These calculated values have been blurred a little, so none is exact.

The approximate r²SCAN+rVV10 with HSE06 band edges result for the conduction band step from MoS2 to MoSeS of MoSeS on MoS2 is 0.05 eV.
When Mo0.25W0.75S2 on WSeS is treated with approximate r²SCAN+rVV10 with HSE06 band edges, the conduction band step from WSeS to Mo0.25W0.75S2 is -0.1 eV.
If approximate r²SCAN+rVV10 with HSE06 band edges is used for 1L-MoTeS/1L-zirconium disulfide, the resulting conduction band step from ZrS2 to MoTeS is about 0.3 eV.
The approximate r²SCAN+rVV10 with HSE06 band edges value of the conduction band step from PtSe2 to GeBi2Te4 for GeBi2Te4 on PtSe2 is -0.56 eV.
The value we adopt for the approximate r²SCAN+rVV10 with HSE06 band edges conduction band step from SnS2 to HfSe3 of 1L-hafnium triselenide/1L-tin disulfide is about 0.2 eV.
With approximate r²SCAN+rVV10 with HSE06 band edges, the conduction band step from HfS2 to phosphorene for 1L-phosphorene/1L-hafnium disulfide is about 0.6 eV.
Question: For 1L-indium oxybromide/1L-W0.5Mo0.5S2, what is the conduction band step from Mo0.5W0.5S2 to InOBr in approximate r²SCAN+rVV10 with HSE06 band edges? Answer: about -0.04 eV.
For 1L-molybdenum sulfide selenide/1L-palladium diselenide, the conduction band step from PdSe2 to MoSeS at the approximate r²SCAN+rVV10 with HSE06 band edges level of theory is about -0.65 eV.
With approximate r²SCAN+rVV10 with HSE06 band edges, the conduction band step from MoS2 to PbO for 1L-lead(II) oxide/1L-molybdenum disulfide is about 2.33 eV.
Note on 1L-zirconium nitride iodide/1L-BiBrTe: conduction band step from BiBrTe to ZrNI with approximate r²SCAN+rVV10 with HSE06 band edges is about -0.01 eV.
Note on 1L-W0.25Mo0.75Se2/1L-BiITe: conduction band step from BiITe to Mo0.75W0.25Se2 with approximate r²SCAN+rVV10 with HSE06 band edges is about 1.29 eV.
Method: approximate r²SCAN+rVV10 with HSE06 band edges; property: conduction band step from PdSe2 to CH; structure: CH on PdSe2; value: 3.02 eV.
The approximate r²SCAN+rVV10 with HSE06 band edges result for the conduction band step from PtSeS to WTeS of 1L-WTeS/1L-PtSeS is 0.57 eV.
In this work, the conduction band step from GeSe to MoSe2 for 1L-molybdenum diselenide/1L-germanium selenide at the approximate r²SCAN+rVV10 with HSE06 band edges level is about -0.5 eV.
In this work, the conduction band step from Mo0.25W0.75S2 to BiOCl for 1L-bismuth oxychloride/1L-W0.75Mo0.25S2 at the approximate r²SCAN+rVV10 with HSE06 band edges level is about -0.94 eV.
The entry for 1L-platinum diselenide/1L-ZnPS3 records the approximate r²SCAN+rVV10 with HSE06 band edges conduction band step from ZnPS3 to PtSe2 as about -0.80 eV.
The short answer is that the approximate r²SCAN+rVV10 with HSE06 band edges conduction band step from MoTe2 to LaOI for 1L-lanthanum oxyiodide/1L-molybdenum ditelluride is 1.2 eV.
Property: conduction band step from GaGeTe to CH; system: CH on GaGeTe; approximate r²SCAN+rVV10 with HSE06 band edges value: about 2.36 eV.
